Formula	Space group	Theory	Debye temperature of the mean phonon frequency [K]
NdRuOSe2	C2/m, #12	ML-r²SCAN	402
B3SiN	Cmcm	ML-r²SCAN	1221
Ba2Cu2P2Pu2O13	C2/c, #15	ML-r²SCAN	728
MnCuO3	R-3, #148	ML-r2SCAN+U	744
Y3Pd2Al7	R-3m	ML-r²SCAN	391
Ca10Y4O3	I4/mmm, #139	ML-r2SCAN+rVV10	322
Ca2Ta2O7	P-1	ML-r²SCAN	683
GeTa2O6	R3m	ML-r²SCAN	672
KZnMoF6	Imma, #74	ML-r2SCAN+U+rVV10	472
Mg2Nb2O7	C2/m, #12	ML-r²SCAN	724
Cd2STe	I-42d, #122	ML-r²SCAN	259
Y5Mn2O12	Pmn21	ML-r2SCAN+U	670
BaSrMo3O8	P63mc	ML-r2SCAN+U	643
MgNb2O6	Pbcn	ML-r2SCAN+U	753
Sr12Ti3InN4	Pna2_1, #33	ML-r²SCAN	314
TlCuHgGeSe4	I-4, #82	ML-r²SCAN	227
Zr3Ti8Se3	I-4	ML-r²SCAN	366
KCdAs	P4/nmm, #129	ML-r²SCAN	214
PbSeO3 (lead selenite)	C2/m, #12	ML-r²SCAN	556
CoP2 (cobalt diphosphide)	Cmce, #64	ML-r²SCAN	616
TbGdSi2O2	R-3m	ML-r²SCAN	526
PaMn3CuS9	Cmcm, #63	ML-r2SCAN+rVV10	428
CaZn2Ga2N4	Cm	ML-r²SCAN	653
C8H4YO4	P2/c, #13	ML-r2SCAN+rVV10	1796